# Neural-network predictions for materials that may not exist

KAlVF6 in Imma, at 300 K | ML-r2SCAN+U | phonon thermal conductivity: 1.8 W/(m K)
FeBSb2O6 in C2/c, at 300 K | ML-r2SCAN+U+rVV10 | phonon thermal conductivity: 2.4 W/(m K)
SrMn2N2 in P-3m1, at 300 K | ML-r2SCAN+rVV10 | phonon thermal conductivity: 11 W/(m K)
Sr₂Ag₂SbP in P6̄m2, 300 K | ML-r2SCAN+rVV10 | phonon thermal conductivity: 1.7 W/(m K)
Al₇Te₁₀ in R3̄, 300 K | ML-r2SCAN+rVV10 | phonon thermal conductivity: 1.5 W/(m K)
ZnIn2TeSe3 in P1, at 300 K | ML-r2SCAN+rVV10 | phonon thermal conductivity: 4 W/(m K)
Ba₂Ca₆CdSb₄P₂ in Cmc2₁, 300 K | ML-r2SCAN+rVV10 | phonon thermal conductivity: 1.3 W/(m K)
Lu₂WO₆ in P2/c, 300 K | ML-r2SCAN | phonon thermal conductivity: 5 W/(m K)
Mg₂AlGeN in P2₁/m, 300 K | ML-r2SCAN | phonon thermal conductivity: 4 W/(m K)
La₂CaS₄ in I4̄2d, 300 K | ML-r2SCAN | phonon thermal conductivity: 1.7 W/(m K)
Pr₂O₂S in P3̄m1, 300 K | ML-r2SCAN | phonon thermal conductivity: 14 W/(m K)
Au2SrF8 in P-1, at 300 K | ML-r2SCAN+rVV10 | phonon thermal conductivity: 1.2 W/(m K)
TlSbS in Cm, 300 K | ML-r2SCAN+rVV10 | phonon thermal conductivity: 0.9 W/(m K)
Ga₂S₃ in P6₁, 300 K | ML-r2SCAN | phonon thermal conductivity: 6 W/(m K)
SbCu₃O₂(SeO₃)₂I in Pmmn, 300 K | ML-r2SCAN+rVV10 | phonon thermal conductivity: 2.1 W/(m K)
Fr₉Cs₃K₈Sn₄P₁₂ in Cmce, 300 K | ML-r2SCAN+rVV10 | phonon thermal conductivity: 0.4 W/(m K)